Surrogate-model predictions

| compound | method | remark | result |
|---|---|---|---|
| film of Pm3̄m TbHg(111) on P6₃/mmc La(0001) | ML-r2SCAN+rVV10 | - | interface separation energy 2.11 J m⁻² |
| film of Im3̄m Na(110) on F4̄3m AlSb(100) | ML-r2SCAN+rVV10 | this method failed a lab check: work of separation | interface separation energy 0.97 J m⁻² |
| film of Fd3̄m HfMo₂(110) on I4̄2d AgAlTe₂(110) | ML-r2SCAN+rVV10 | this method failed a lab check: work of separation | interface separation energy 2.49 J m⁻² |
| film of Pbam Y₄C₅(110) on Fm3̄m CoSi₂(111) | ML-r2SCAN+rVV10 | - | interface separation energy 2.61 J m⁻² |
| P42/mnm RuO2(100) on Fm-3m CaTe(100) | ML-r2SCAN+rVV10 | this method failed a lab check: work of separation | interface separation energy 1.25 J m⁻² |
| ilmenite-structured MgTiO₃(101̄4) covered by Ag(111) | ML-r2SCAN+rVV10 | this method failed a lab check: a work of adhesion's change between two substrates | work of interfacial separation per unit area 0.7 J m⁻² |
| film of P6̄m2 WC(101̄1) on Fddd TiGe₂(111) | ML-r2SCAN+rVV10 | - | interface separation energy 3.27 J m⁻² |
| film of P6₃/mmc Sr(101̄1) on P3̄m1 AgScSe₂(101̄0) | ML-r2SCAN+rVV10 | this method failed a lab check: work of separation | interface separation energy 1.58 J m⁻² |